Approximate values from a learned model.

Calculations on Ta₂Si in I4₁/amd with ML-r²SCAN (remark: without LO-TO splitting) yield a highest phonon wavenumber at q = 0 (without LO–TO splitting) of 437 cm-1.
With ML-r²SCAN, we obtain for Be in the Al matrix (T = 650 K) a segregation free energy at grain boundaries (ΔF_seg) of -0.4 eV.
With ML-r²SCAN+rVV10, we obtain for RbI₃ in I4/mmm an E_f of -0.8 eV per atom.
With ML-r²SCAN+rVV10 with HSE06 band edges, we obtain for the LiH(100)/Tb₂O₂Te(101) heterojunction (remark: 4f levels left out) a band offset VBM(LiH) − VBM(Tb₂O₂Te) of -1.2 eV.